Estimated by a model fitted to DFT

compound & functional & remark & result \\
\hline
TiAl (101)/V$_{2}$C (110) stack & ML-estimated r2SCAN+rVV10 & this method has passed no lab check, and failed one on pairs that react & separation work 4 J/m2 \\
Im-3m W(110) on P4/nmm SrTiN2(001) & ML-estimated r2SCAN+rVV10 & this method failed a lab check: work of separation & ideal work of separation (W$_{sep}$) 1.2 J/m2 \\
orthorhombic Ti$_{9}$Se$_{2}$ (010) grown on α-Pt$_{2}$Si (112) & ML-estimated r2SCAN+rVV10 & - & ideal work of separation (W$_{sep}$) 2.6 J/m2 \\
Cr (110)/ZrSi (210) stack & ML-estimated r2SCAN+rVV10 & this method has passed no lab check, and failed one on pairs that react & separation work 3.4 J/m2 \\
cementite-type Cr$_{3}$C (010) grown on cubic YIr$_{2}$ (110) & ML-estimated r2SCAN+rVV10 & - & ideal work of separation (W$_{sep}$) 5.4 J/m2 \\
Fm-3m LaTe(100) on Pm-3n Mo3Ge(100) & ML-estimated r2SCAN+rVV10 & - & ideal work of separation (W$_{sep}$) 2 J/m2 \\
Al(001) on Ta-ended Ta2B(001) (CuAl2 structure) & ML-estimated r2SCAN+rVV10 & this method has passed no lab check, and failed one on pairs that react & separation work 3.7 J/m2 \\
cubic La (111) grown on B2 PrMg (111) & ML-estimated r2SCAN+rVV10 & - & ideal work of separation (W$_{sep}$) 1.7 J/m2 \\
I-42m Cu2CdSnS4(001) on Cmc21 K2Se3(010) & ML-estimated r2SCAN+rVV10 & - & ideal work of separation (W$_{sep}$) 0.5 J/m2 \\
fcc Ag (111) grown on cubic TaIr$_{3}$ (111) & ML-estimated r2SCAN+rVV10 & - & ideal work of separation (W$_{sep}$) 3.4 J/m2 \\
hexagonal Tb (10$\bar{1}$0) grown on cubic ZrRu (100) & ML-estimated r2SCAN+rVV10 & - & ideal work of separation (W$_{sep}$) 4 J/m2 \\
monoclinic BiO$_{2}$ (100) grown on orthorhombic antiperovskite Ba$_{3}$GeO (010) & ML-estimated r2SCAN+rVV10 & - & ideal work of separation (W$_{sep}$) 2.4 J/m2 \\